Approximate values from a learned model for possibly hypothetical materials (not calculations)

Calculations on VCoC (P42/mmc) with ML-r²SCAN yield a Debye temperature of 658 K.

With ML-r²SCAN, we obtain for Pd$_{2}$Co$_{2}$Cu (C2/c) a largest spin moment within a sphere of 2.10 μB.

Calculations on CsYbS$_{2}$ (P$\bar{4}$m2) with ML-r²SCAN+rVV10 yield a universal anisotropy index of 1.48.

Calculations on CaGeAs$_{2}$ (I$\bar{4}$2d) with ML-r²SCAN yield an electron mass (in the ab plane) of 0.59 m_e.